Estimated by a model fitted to DFT

When Mo$_{2}$C(101) (Pbcn)/KNO$_{3}$(11$\bar{2}$0) (R3m) is calculated with ML-predicted r²SCAN+rVV10 (remark: this method failed a lab check: work of separation), the work of separation per unit area is 1.3 J/m2.

When CdS(111)A (F$\bar{4}$3m)/Na$_{2}$Se(111) (Fm$\bar{3}$m) is calculated with ML-predicted r²SCAN+rVV10, the work of separation per unit area is 0.7 J/m2.

We ran ML-predicted r²SCAN+rVV10 on Ni(110) (Fm$\bar{3}$m)/AgLaOS(001) (P4/nmm) (remark: this method failed a lab check: work of separation) and found that its work of separation per unit area is 2.3 J/m2.

When In(110) (I4/mmm)/CaZn$_{2}$P$_{2}$(0001) (P$\bar{3}$m1) is calculated with ML-predicted r²SCAN+rVV10 (remark: this method failed a lab check: work of separation), the work of separation per unit area is 0.8 J/m2.

When Cu(111) (Fm$\bar{3}$m)/NaInS$_{2}$(10$\bar{1}$1) (R$\bar{3}$m) is calculated with ML-predicted r²SCAN+rVV10 (remark: this method failed a lab check: work of separation), the work of separation per unit area is 1 J/m2.

We ran ML-predicted r²SCAN+rVV10 on ScPt(110) (Pm$\bar{3}$m)/Y$_{4}$C$_{5}$(010) (Pbam) and found that its work of separation per unit area is 2.5 J/m2.

We ran ML-predicted r²SCAN+rVV10 on Ta(100) (Im$\bar{3}$m)/ThCl$_{4}$(101) (I4$_{1}$/amd) (remark: this method failed a lab check: work of separation) and found that its work of separation per unit area is 1 J/m2.

We ran ML-predicted r²SCAN+rVV10 on P4132 Mo3Al2C(100) on R-3m Sr2NI(0001) (remark: this method failed a lab check: work of separation) and found that its work of separation per unit area is 0.6 J/m2.

We ran ML-predicted r²SCAN+rVV10 on MoO$_{2}$(101) (P4$_{2}$/mnm)/Rb$_{2}$Se(111) (Fm$\bar{3}$m) (remark: this method failed a lab check: work of separation) and found that its work of separation per unit area is 0.5 J/m2.

When Im-3m Ir3Ge7(110) on F-43m BN(110) is calculated with ML-predicted r²SCAN+rVV10 (remark: this method failed a lab check: work of separation), the work of separation per unit area is 1.1 J/m2.

When Au(001) on a Ta$_{2}$Si(101) substrate is calculated with ML-predicted r²SCAN+rVV10 (remark: this method has passed no lab check, and failed one on pairs that react), the interface separation energy is 3.3 J/m2.

We ran ML-predicted r²SCAN+rVV10 on SnSb$_{2}$Te$_{4}$(0001) (R$\bar{3}$m)/CdS(0001)B (P6$_{3}$mc) and found that its work of separation per unit area is 0.3 J/m2.